# Output of a DFT surrogate for materials that may not exist (not simulated directly)

Task: estimate the ML-r²SCAN+rVV10 result for the WAg2S4 bilayer (remark: this method failed a lab check).
Answer: work of separation 0.24 J/m^2

Q: What does ML-r²SCAN+rVV10 give for bilayer Ni2SiAsS2 (remark: this method failed a lab check)?
A: The work of separation is 0.40 J/m^2.

Task: estimate the ML-r²SCAN+rVV10 result for the PbP2Se4 bilayer (remark: this method failed a lab check).
Answer: work of separation 0.27 J/m^2

Task: estimate the ML-r²SCAN+rVV10 result for bilayer CoSe2 (remark: this method failed a lab check).
Answer: work of separation 0.69 J/m^2

Task: estimate the ML-r²SCAN+rVV10 result for the ScCl2 bilayer (remark: this method failed a lab check).
Answer: work of separation 0.19 J/m^2

Q: What does ML-r²SCAN+rVV10 give for a stack of two Cl monolayers (remark: this method failed a lab check)?
A: The work of separation is 0.25 J/m^2.

Task: estimate the ML-r²SCAN+rVV10 result for the InSeBr bilayer (remark: this method failed a lab check).
Answer: work of separation 0.20 J/m^2

Q: What does ML-r²SCAN+rVV10 give for the Bi2S3 bilayer (remark: this method failed a lab check)?
A: The work of separation is 0.27 J/m^2.

Task: estimate the ML-r²SCAN+rVV10 result for the Mo3S2 bilayer (remark: this method failed a lab check).
Answer: work of separation 0.45 J/m^2

Q: What does ML-r²SCAN+rVV10 give for the PdI2O6 bilayer (remark: this method failed a lab check)?
A: The work of separation is 0.80 J/m^2.

Task: estimate the ML-r²SCAN+rVV10 result for the TaFeP2 bilayer (remark: this method failed a lab check).
Answer: work of separation 0.41 J/m^2

Task: estimate the ML-r²SCAN+rVV10 result for BL WS2 (SG #160) (remark: this method failed a lab check).
Answer: work of separation 0.34 J/m^2